crystal & space group & system & functional & remark & result \\
\hline
TiGe$_{2}$ contact on AlN(000$\bar{1}$) & - & - & ML-r²SCAN & - & interface energy 2.03 J/m² \\
Cd23PdSe24 & P-1 & (10-1) surface & ML-r²SCAN & - & ionization energy 5.48 eV \\
fcc In & - & dilute Hf impurity & ML-r²SCAN & - & heat of solution from its element 0.15 eV \\
Li$_{2}$Mn$_{2}$S$_{3}$ (lithium manganese sulfide) & C2/c & - & ML-r²SCAN and HSE06 & - & static permittivity 9.0 \\
C5 Ca1 Na1 O9 & P2$_{1}$/c & carbon self-interstitial (C$_\text{i}$) & ML-HSE & further charges may be stable & transition level above valence band (0/-1) 3.67 eV \\
Fm-3m Pt(100) on I-4 Cu2ZnSnS4(100) & - & - & ML-r²SCAN+rVV10 with HSE06 band edges & this method failed a lab check & electron barrier 0.72 eV \\
amorphous As$_{25}$Se$_{59}$S$_{16}$ & - & - & an ML model of a learned potential & - & density 3.88 g/cm³ \\
amorphous As94Al6 oxide & - & - & ML-r²SCAN+rVV10 & a learned potential made the glass & Young's modulus 44.8 GPa \\